{"formula": "Zr16Al3Co4Cu", "sg": "P-4", "xc": "ML-r2SCAN meta-GGA", "interband contribution to ε_2 at 1.25 eV": 36.2}
{"formula": "Y2Ni4Ga3Si", "sg": "P-4m2", "xc": "ML-r2SCAN meta-GGA", "interband contribution to ε_2 at 1.25 eV": 24.2}
{"formula": "Zr2Ni6Si", "sg": "C2/m", "xc": "ML-r2SCAN meta-GGA", "interband contribution to ε_2 at 1.25 eV": 37.2}
{"formula": "Cu2CdPbS4", "sg": "I-42m", "xc": "ML-r2SCAN meta-GGA", "interband contribution to ε_2 at 1.25 eV": 6.0}